Machine-learning estimates, not calculations

Compound, Space group, System, Method, Remark, (0/−) level relative to the valence band maximum [eV]
monoclinic HfO2, P2_1/c, Cu_{i}-V_{O} associate, surrogate HSE06, shallow levels aren't counted, 4.93